According to ML-r2SCAN+rVV10, averaged at 300 K, dilithium biphenyldicarboxylate (space group P21/c) has an avg. mh* of 6.3 m0. According to ML-r2SCAN+rVV10 with HSE06 band edges, a RbCaF3(100)/TeO2(101) heterostructure has a barrier height for holes going from RbCaF3 to TeO2 of -1.92 eV. According to ML-r2SCAN with HSE06's shift, amorphous Fe72Al20Ga8 oxide (remark: a learned potential made the glass; this method failed a lab check) has an estimated optical band gap (Tauc) of 3.89 eV. At the ML-r2SCAN+rVV10 level, Ta4BeTe4O4 (space group F-43m) shows an effective mass of holes of 2.43 m0. According to ML-r2SCAN, amorphous Al-Si-O-N (cation ratio Al:Si = 54:46, N/(N+O) = 0.5) (remark: a learned potential made the glass) has a static dielectric constant ε0 of 8.5. At the ML-r2SCAN and PBEsol+U level, MnZnSe2 (space group P3m1) shows an electronic dielectric constant of 6.68. At the ML-r2SCAN level, Al2RhNi8Nb (space group P4/mmm) shows a bare plasma frequency ωpl of 2.63 eV. According to ML-r2SCAN, Sc3MnC4 (space group Immm) has a shear modulus of elasticity of 128 GPa. At the ML-r2SCAN+rVV10 level, amorphous Ag–Si–Se (30 at.% Ag, 9 at.% Si and 61 at.% Se) (remark: a learned potential made the glass) shows a per-atom formation energy of -0.13 eV atom⁻¹. At the ML-r2SCAN+rVV10 with HSE06 band edges level, a GdTaO4(001)/cubic CdSe(110) heterostructure (remark: 4f levels left out) shows a barrier height for holes going from GdTaO4 to CdSe of -2.36 eV. At the ML-r2SCAN level, Ba8C9 (space group Cmcm) shows a shear modulus of elasticity of 14.1 GPa. At the ML-r2SCAN+rVV10 level, paired Re-on-Tc and Tc-on-Re antisites in TcReS4 (space group P-1) (charge: 0) shows a formation energy of a pair of neighbouring anti-site defects of 0.44 eV.